Estimated by a model fitted to DFT

[surrogate HSE06] 4H-silicon carbide, beryllium incorporated on the carbon sublattice adjacent to phosphorus incorporated on the silicon sublattice (Be(C)–P(Si)): pairing energy (positive if bound) for neutral defects = 3.86 eV
[ML-estimated HSE06] hexagonal La2O3 (space group P-3m1), Be on La's site next to Si on La's site (remark: shallow levels aren't counted): transition level ε(3−/4−) measured down from the CBM = 0.22 eV